AgCuK4As2 in P21, No. 4 / ML-r2SCAN+rVV10 / highest longitudinal phonon frequency at gamma 272 cm-1
ThSO6H2 in Pnma, No. 62 / ML-r2SCAN / highest longitudinal phonon frequency at gamma 3778 cm-1
Sc2CdO4 in I41/a / ML-r2SCAN / highest longitudinal phonon frequency at gamma 671 cm-1
SrMnS2O8 in R-3, No. 148 / ML-r2SCAN+U / highest longitudinal phonon frequency at gamma 1209 cm-1
SnK2Te3 in P-1, No. 2 / ML-r2SCAN+rVV10 / highest longitudinal phonon frequency at gamma 217 cm-1
scandium orthoniobate (ScNbO4) in P2/c, No. 13 / ML-r2SCAN / highest longitudinal phonon frequency at gamma 844 cm-1
PdAg2O2 in Immm, No. 71 / ML-r2SCAN / highest longitudinal phonon frequency at gamma 563 cm-1
CaSr4Cl10 in I4/m, No. 87 / ML-r2SCAN+U / highest longitudinal phonon frequency at gamma 246 cm-1